Within ML-r²SCAN+U, tetragonal PuFr4O5 [I4, tetragonal] is found to have a formation energy from the elements of -2.1 eV per atom.

Within ML-r²SCAN+rVV10, tetragonal Hg5In2Cs3Br5Cl6 [P4/mmm, tetragonal] is found to have a formation energy from the elements of -1.2 eV per atom.

Within ML-DFT (r2SCAN), rhombohedral ordered Y2Ti4.5Hf2.5 [R-3m, rhombohedral] is found to have a formation energy from the elements of 0.1 eV per atom.

cubic CrRb3H6 [Fm-3m, cubic] was studied in ML-DFT (r2SCAN), where its formation energy from the elements equals -0.3 eV per atom.

Within ML-r²SCAN+rVV10, tetragonal TlNaF4 [P4/mmm, tetragonal] is found to have a formation energy from the elements of -2.4 eV per atom.

Within ML-r²SCAN+rVV10, Bi2RuO5 [Pnma] is found to have a formation energy from the elements of -1.2 eV per atom.

Within ML-DFT-PBEsol, triclinic Cu3Li2 [P-1, triclinic] is found to have a formation energy from the elements of 0.0 eV per atom.

Within ML-r²SCAN+rVV10, monoclinic OsS2Cl12 [C2/m, monoclinic] is found to have a formation energy from the elements of -0.5 eV per atom.

orthorhombic SrRe2B4Ir5W [Cmmm, orthorhombic] was studied in ML-DFT (r2SCAN), where its formation energy from the elements equals -0.4 eV per atom.

Within ML-r²SCAN+rVV10, monoclinic Bi4Nd4Na [Pm, monoclinic] is found to have a formation energy from the elements of -1.0 eV per atom.

Within ML-DFT (r2SCAN), triclinic MgSb2O5 [P-1, triclinic] is found to have a formation energy from the elements of -1.8 eV per atom.

hexagonal NiMn3Mo2 [P6_3/mmc, hexagonal] was studied in ML-DFT (r2SCAN), where its formation energy from the elements equals 0.0 eV per atom.